Q: What does ML-r2SCAN meta-GGA give for the (001) face of AcPd5Si (space group P4/mmm, #123)?
A: The work function Φ is 3.42 eV.

Q: What does ML-r2SCAN, quasi-harmonic to first order give for Y3V8Cr2Ge3Ir3 (space group I-4m2, #119)?
A: The average linear CTE at 300 K (r2SCAN) is 8.1 10⁻⁶/K.

Q: What does ML-r2SCAN meta-GGA give for Y3Ni2Sn2 (space group I-42m, #121)?
A: The plasma frequency is 2.06 eV.

Task: estimate the ML model of the study of adsorption in HSE06 (starting from r2SCAN's structures) result for the (010) face of RbAlBP2O8(OH) (space group P21/c, #14).
Answer: HSE06 adsorption energy of OH 2.23 eV